ML-r2SCAN+rVV10 with HSE06 band edges gives K(110) on a BaF₂(110) substrate a φBn of 1.59 eV.

ML-r2SCAN+rVV10 with HSE06 band edges predicts that Cd(0001) on a rutile-type GeO₂(100) substrate has a φBn of -0.32 eV.

ML-r2SCAN+rVV10 with HSE06 band edges predicts that NiAl(110) on SiO2(111) (α-cristobalite structure) has a φBn of 4.49 eV.

ML-r2SCAN+rVV10 with HSE06 band edges gives Ag(001) on CaCO3(10−14) (calcite structure) a φBn of 3.50 eV.

ML-r2SCAN+rVV10 with HSE06 band edges gives CoAl(110) on a corundum-type In₂O₃(0001) substrate a φBn of -0.56 eV.

ML-r2SCAN+rVV10 with HSE06 band edges gives Co(0001) on a Sr₂TiO₄(001) substrate a φBn of 0.50 eV.

ML-r2SCAN+rVV10 with HSE06 band edges gives Re(0001) on a CaMoO₄(001) substrate a φBn of 0.76 eV.

ML-r2SCAN+rVV10 with HSE06 band edges gives Pb(001) on a LaInO₃(001) substrate a φBn of 1.46 eV.

ML-r2SCAN+rVV10 with HSE06 band edges gives Ni(111) on a CaMoO₄(112) substrate a φBn of 0.77 eV.

ML-r2SCAN+rVV10 with HSE06 band edges predicts that CuAu(101) on an AlN(112̄0) substrate has a φBn of 3.21 eV.

ML-r2SCAN+rVV10 with HSE06 band edges gives Au(111) on K-ended KMgF3(001) (cubic perovskite structure) a φBn of 6.06 eV.

ML-r2SCAN+rVV10 with HSE06 band edges gives CoAl(110) on a ThO₂(110) substrate a φBn of 3.12 eV.

ML-r2SCAN+rVV10 with HSE06 band edges gives Cu₃Au(111) on a Li₃PO₄(110) substrate a φBn of 4.86 eV.

ML-r2SCAN+rVV10 with HSE06 band edges predicts that Ba(110) on BaO-ended BaZrO3(001) (cubic perovskite structure) has a φBn of 0.25 eV.

ML-r2SCAN+rVV10 with HSE06 band edges predicts that Re(0001) on a layered boron nitride-type BN(0001) substrate has a φBn of 2.82 eV.

ML-r2SCAN+rVV10 with HSE06 band edges gives Rh(001) on a tetragonal zirconia-type ZrO₂(101) substrate a φBn of 2.27 eV.